Learned estimates of DFT results for known or invented materials:

Task: estimate the ML-r2SCAN result for a (001)-oriented surface of tetragonal Sc4Sr3O4TeSe2S2 (space group I-4m2).
Answer: ionization energy 5.87 eV

Task: estimate the ML-r²SCAN+rVV10 result for Co(0001) bonded to Fe2P-structured Pd2Si(11−21) (remark: this method failed a lab check).
Answer: work of separation 3.50 J/m²

Task: estimate the ML-DD-RSH-CAM result for a vacancy on the O sublattice in orthorhombic ZnPt2O5 (space group Cmcm) (remark: further charges may be stable).
Answer: transition level above valence band (+1/0) 0.91 eV

Q: What does ML-r²SCAN with HSE06 band edges give for the PtSn/GaP(001) interface (remark: this method failed a lab check)?
A: The electron barrier is 1.35 eV.

Q: What does ML-r²SCAN with HSE06 band edges give for interstitial P in Ge2ON2 (space group Cmc21) (in the growth that favours it most) (remark: further charges may be stable)?
A: The formation energy with Fermi level in mid gap is 3.96 eV.

Task: estimate the ML-r2SCAN result for a (061)-oriented surface of orthorhombic Fe3InGa2 (space group Cmmm).
Answer: work function 4.44 eV

Q: What does ML-PBEsol give for TiRuRhZn (space group F-43m)?
A: The phonon-limited resistivity at 300 K is 12.8 μΩ cm.

Task: estimate the ML-r²SCAN+rVV10 result for hexagonal Ca8Sb3Ru3O14 (space group P6_3/mmc).
Answer: shear modulus 57 GPa

Task: estimate the ML-r²SCAN+U on a learned potential's paths result for Zr vacancy (V(Zr)) diffusion in monoclinic GdZrTi4O10 (space group Cc) (ion charge: 2, path: the easiest).
Answer: migration barrier 2.71 eV

Q: What does ML-r²SCAN+rVV10 give for amorphous Y71W14Si8Mg7 oxide (remark: a learned potential made the glass)?
A: The density is 5.35 g/cm³.

Task: estimate the ML-r2SCAN result for La2Ti6Sn (space group P-3m1).
Answer: formation energy -0.06 eV/atom

Task: estimate the ML-r²SCAN+rVV10 result for a Sr2B2O5(001)/cubic GaN(110) stack (remark: this method failed a lab check).
Answer: work of separation 1.27 J/m²

Task: estimate the ML-r²SCAN+U result for triclinic Ba2YMoO6 (space group P-1).
Answer: bulk modulus 142 GPa

Q: What does ML-r²SCAN with HSE06 band edges give for the H interstitial in rhombohedral Cu4SnP10 (space group R3m) (remark: further charges may be stable)?
A: The transition level above valence band (0/-1) is 1.05 eV.

Q: What does ML-r²SCAN+rVV10 with HSE06 band edges give for the TiN(100)/MgAl2O4(111) contact, coincidence cell 3 (remark: this method failed a lab check)?
A: The electron barrier is 2.58 eV.

Task: estimate the ML-r2SCAN result for amorphous B79La14Al7 oxynitride with 10% N (remark: a learned potential made the glass).
Answer: static dielectric constant 7.25